Estimates, from a fitted model

For each compound: ML-estimated lattice parameter a [nm]; ML-estimated energy of formation [eV/atom]; ML-estimated mean atomic volume [Å³]; ML-estimated Debye temperature [K]; ML-estimated highest zone-center phonon frequency [cm⁻¹]
CaPtCl$_6$ (R-3) | 0.703 -1.39 25.4 170 360
CaTl$_2$Hg$_2$ (P4$_2$/mnm) | 0.5057 -0.32 25.8 130 138
La$_{1.9}$Dy$_{0.1}$Be$_2$GeO$_7$ (P-42$_1$m) | 0.811 -3.19 12.25 500 937
ClAg(CN)$_2$ (P-31c) | 0.707 0.22 17.40 160 2020
PrMnP (I4$_1$md) | 0.4200 -1.11 19.74 320 332
EuAl$_3$Cu (I4mm) | 0.4310 -0.40 19.58 350 314
Ce$_2$Co$_5$P$_2$ (P6$_3$/mmc) | 0.5950 -0.83 14.59 340 397
Rb$_{0.83}$Cs$_{1.17}$PdC$_2$ (P-3m1) | 0.5545 -0.06 28.3 170 1838